* Ca4La9Ag10Ru4Au5 (space group P4/mmm): ML-DFT-r2SCAN imaginary dielectric function ε2 (interband only) at 2 eV 16.3
* GaSnTe3 (space group Cmc21): ML-r2SCAN+rVV10 imaginary dielectric function ε2 (interband only) at 2 eV 7.8
* Sb5Ag (space group Cmmm): ML-DFT-r2SCAN imaginary dielectric function ε2 (interband only) at 2 eV 19.7
* Ca3YGa8 (space group R3m): ML-DFT-r2SCAN imaginary dielectric function ε2 (interband only) at 2 eV 18.8
* Sc2HfIr3Ge3 (space group Amm2): ML-DFT-r2SCAN imaginary dielectric function ε2 (interband only) at 2 eV 14.5
* HoAgGaGe2 (space group Imm2): ML-DFT-r2SCAN imaginary dielectric function ε2 (interband only) at 2 eV 23.4
* Zr2Zn2Si (space group Cmmm): ML-DFT-r2SCAN imaginary dielectric function ε2 (interband only) at 2 eV 20.5
* Bi12Fe3Si (space group Pmmm): ML-DFT-r2SCAN imaginary dielectric function ε2 (interband only) at 2 eV 32.6
* Mg4PdAg2 (space group R-3m): ML-DFT-r2SCAN imaginary dielectric function ε2 (interband only) at 2 eV 9.4
* Sc2Ti3Al25Ag10 (space group I4/mmm): ML-DFT-r2SCAN imaginary dielectric function ε2 (interband only) at 2 eV 30.1
* Li3Al2CuSb2 (space group C2/m): ML-DFT-r2SCAN imaginary dielectric function ε2 (interband only) at 2 eV 14.8
* ScCuAuAg (space group F-43m): ML-DFT-r2SCAN imaginary dielectric function ε2 (interband only) at 2 eV 4.93